UCdNpO₆ (No. 11) was studied in ML-hybrid DFT (HSE06), where its estimated band gap equals 2.84 eV.
Within ML-hybrid DFT (HSE06), C₁₃H₂₀ClBr₃O₂ (No. 2) is found to have an estimated band gap of 4.86 eV.
GaSBr (No. 160) was studied in ML-HSE06+D3, where its estimated band gap equals 3.09 eV.
Ba₂Co₂Rh₃N₃ (No. 119) was studied in ML-hybrid DFT (HSE06), where its estimated band gap equals 0.00 eV.
Sr2HfSe4 (Pbam) was studied in ML-GW (G0W0 from r2SCAN), where its estimated band gap equals 2.38 eV.
Ca₆Si₂SO (No. 44) was studied in ML-PBE0, where its estimated band gap equals 1.30 eV.
Within ML-hybrid DFT (HSE06), CuPt₂O₅ (No. 62) is found to have an estimated band gap of 2.27 eV.
Within ML-hybrid DFT (HSE06), Li₂LaScAl₂Ag₂Te₈ (No. 43) is found to have an estimated band gap of 1.84 eV.
Mg₃RuO₅ (No. 51) was studied in ML-hybrid DFT (HSE06), where its estimated band gap equals 1.71 eV.
Within ML-hybrid DFT (HSE06), CsBa₃(PdO₂)(O₃)F₄ (No. 67) is found to have an estimated band gap of 1.28 eV.
Ba₇Sn₆ (No. 62) was studied in ML-hybrid DFT (HSE06), where its estimated band gap equals 0.18 eV.
Ge₂ZrO₆ (No. 137) was studied in ML-hybrid DFT (HSE06), where its estimated band gap equals 4.96 eV.
Within ML-hybrid DFT (HSE06), Cs3Ni2Br7 (I4/mmm) is found to have an estimated band gap of 3.08 eV.
Cd3ZnSe4 (P-43m) was studied in ML-GW (G0W0 from r2SCAN), where its estimated band gap equals 1.92 eV.
Sr₂Sc₂O₅ (No. 46) was studied in ML-hybrid DFT (HSE06), where its estimated band gap equals 4.63 eV.
Within ML-hybrid DFT (HSE06), Cs₂TiInBr₆ (No. 148) is found to have an estimated band gap of 1.98 eV.
Within ML-G0W0 with spin-orbit coupling, Sm₂SiAg₄Hg₂S₉ (No. 1) (remark: 4f levels left out) is found to have an estimated band gap of 1.73 eV.
Ba8Ga9Ge3H2Br3 (Cmce) was studied in ML-hybrid DFT (HSE06), where its estimated band gap equals 0.05 eV.
Within ML-hybrid DFT (HSE06), Hf₂N₂Po (No. 15) is found to have an estimated band gap of 1.27 eV.
Within ML-hybrid DFT (HSE06), Tl₂Cu₂ZrTe₄ (No. 12) is found to have an estimated band gap of 0.11 eV.
CsTlSiS3 (P-1) was studied in ML-hybrid DFT (HSE06), where its estimated band gap equals 3.39 eV.
Within ML-hybrid DFT (HSE06), K₂LiTaGe₂O₆ (No. 20) is found to have an estimated band gap of 3.19 eV.
Within ML-hybrid DFT (HSE06), Ca₂Cu₂FeAlO₇ (No. 46) is found to have an estimated band gap of 2.94 eV.
Within ML-hybrid DFT (HSE06), BeGa₂Te₂ (No. 141) is found to have an estimated band gap of 0.71 eV.
CsCo₃O₆ (No. 12) was studied in ML-hybrid DFT (HSE06), where its estimated band gap equals 2.68 eV.
SrLi₃Ag₃BO₆ (No. 2) was studied in ML-hybrid DFT (HSE06), where its estimated band gap equals 0.10 eV.
Within ML-GW (G0W0 from r2SCAN), Sr6Hf3SnSb4Se20 (P-4) is found to have an estimated band gap of 1.80 eV.
KPu(FeO₄)₂ (No. 12) was studied in ML-hybrid DFT (HSE06), where its estimated band gap equals 2.29 eV.
Sr₂Ti₁₁O₂₄ (No. 1) was studied in ML-hybrid DFT (HSE06), where its estimated band gap equals 4.24 eV.
RbAgHfTeSe₂ (No. 63) was studied in ML-hybrid DFT (HSE06), where its estimated band gap equals 0.66 eV.
Within ML-hybrid DFT (HSE06), C₈H₁₈N₂NiS₂ (No. 7) is found to have an estimated band gap of 3.79 eV.
Within ML-hybrid DFT (HSE06), YbTiSbO₆ (No. 2) is found to have an estimated band gap of 4.30 eV.